Rough figures, taken from calculations and perturbed at random.

Question: For ZrTe3 on Si (111) (remark: this method failed its lab check), what is the electron barrier height in approximate r²SCAN with HSE06 band edges? Answer: about 0.91 eV.
Turning to Al on Mg's site next to a vacancy of O in MgO (Fm-3m) (remark: at or just beyond a band edge in HSE06), the approximate HSE06 (+1/0) defect level above the top of the valence band amounts to 6.30 eV.
As for vacancy-assisted diffusion of substitutional S on O sites in aluminum oxide (C2/m, θ-phase, q = 0) (remark: At the highest saddle the closed shell isn't the lowest electronic state), the barrier to migration in the [0 1 0] direction with approximate HSE06 comes out at about 4.0 eV.
Next is the Mn-for-Ga or Mn-for-In substitution at the heterointerface of In0.5Ga0.5P on (001)-oriented GaAs (incorporated dose: 1.56x10^14 at/cm2), where approximate HSE06 puts the site-energy difference ΔE (In0.5Ga0.5P interior − GaAs interior) at about -0.09 eV.
According to approximate r²SCAN+rVV10, the work of separation W_sep for Fm-3m TiN(100) on C2/m Y2Si2O7(010) (remark: this method failed a lab check: work of separation) equals 1.21 J/m².
Approximate r2SCAN | the P–P complex (P_Se–P_Se) in 2H-tungsten diselenide (remark: P_Se–P_Se(-2) has its parts in two layers) | minimum computed energy of the pair at 4.93 Å relative to the pair at its shortest separation (total charge -2) | -0.05 eV
For the C–Ti complex (C_i–Ti_Si) in 4H-silicon carbide, the metastable (+1/0) defect level below the bottom of the conduction band at the approximate HSE06 level of theory is about 2.17 eV.
Applied to monolayer Cu2WS4 stacked on monolayer phosphorene, approximate r²SCAN+rVV10 with HSE06 band edges gives the conduction band lineup (Cu2WS4 measured from phosphorene) as -0.60 eV.
Approximate HSE06 metastable (-1/-2) defect level above the top of the valence band for the H–H complex (H_i–H_i) in θ-aluminum oxide (C2/m): about 3.75 eV.
For diffusion of interstitial Mo in tungsten diselenide (P63/mmc, bulk 2H, q = +2, unpaired electrons: 4) (remark: r2SCAN's barrier changed by -0.13 eV from the smaller supercell to the larger, so it may not be converged in the cell's size), the approximate HSE06 migration barrier in the (0 0 1) plane is about 1.43 eV.
The approximate r²SCAN (VASP, relaxed) data give the energy change on segregation from the bulk for B for Si in plane 2 (site 1, with 3 Ge and 1 Si as neighbours) at a contact of amorphous Ti0.50(Si,Ge)0.50 on Si0.5Ge0.5, wide sample 9 as about -0.1 eV.
Next is vacancy-assisted diffusion of substitutional Ge on Nb sites in niobium (Im-3m, bcc), where approximate r2SCAN puts the solute–vacancy pair binding energy (negative = repulsive) at about 0.41 eV.
[approximate HSE06] The segregation energy from bulk InP for B in place of Al or In at the interface of In0.5Al0.5As on InP(001) (1.43×10¹⁴ per cm²) is -0.10 eV.
